Calculated results with some random noise added

* hexagonal GeO2, 1NN complex of the O vacancy with Si on the Ge sublattice: approximate HSE06 binding energy with pair and constituents neutral -0.88 eV
* silicon, 1NN complex of a vacancy on the Si sublattice with substitutional Au on the Si site: approximate HSE06 (remark: the host may rearrange around v_Si(-2)) complex binding energy with E_F at the conduction band's bottom 3.12 eV
* fluorite CaF2, empty Ca lattice site as a nearest neighbour of the Y_Ca substitutional defect: approximate HSE06 (remark: the host may rearrange around Y_Ca(-1)) Fermi-level-dependent binding energy at the conduction band's bottom -0.42 eV
* β-Ga2O3, carbon replacing an oxygen atom next to zinc substituting for gallium: approximate HSE06 binding energy at E_F = mid-gap 1.99 eV
* InGaZnO4 (P2/m), Ga on Zn's site next to a vacancy of O, an ordered alloy: approximate HSE06 pair binding energy at total charge +3 -0.92 eV
* α-Al2O3, complex of a C_Al substitution and Ti replacing an Al atom: approximate HSE06 (remark: C_Al–Ti_Al(0) has rearranged away from the named sites) pair binding energy for a Fermi level at mid-gap 0.46 eV
* monoclinic HfO2, nearest-neighbour pair of one Al atom in place of a host Hf atom and a vacancy on the O sublattice: approximate HSE06 binding energy with pair and constituents neutral 3.96 eV
* monoclinic ZrO2, Si on Zr's site next to interstitial F: approximate HSE06 (remark: Si_Zr–F_i can rearrange into a lower defect; the host may rearrange around Si_Zr–F_i(+2); F_i(+1) can rearrange into a lower defect; F_i can rearrange into a lower defect) reaction energy gain for Si_Zr(+1) + F_i(+1) → Si_Zr–F_i(+2) 0.54 eV
* rock-salt MgO, Na occupying one Mg site paired with the Al_Mg substitutional defect at nearest-neighbour distance: approximate HSE06 pair binding energy (Al_Mg(+1) + Na_Mg(-1) → Al_Mg–Na_Mg(0)) 0.44 eV
* C-type Sc2O3, Si_Sc substitutional defect adjacent to F on the O sublattice: approximate HSE06 complex binding energy for total charge -2 1.01 eV
* HfZrO4 (Pc), complex of Ta on the Hf sublattice and a single Al atom replacing Zr at nearest-neighbour separation, an ordered alloy: approximate HSE06 (remark: some electrons of Al_Zr–Ta_Hf(-3) may be the host's own) binding energy of the pair in charge state -3 0.44 eV
* wurtzite ZnO, vacant Zn site next to Cl substituting for O: approximate HSE06 binding energy of the pair in charge state 0 1.69 eV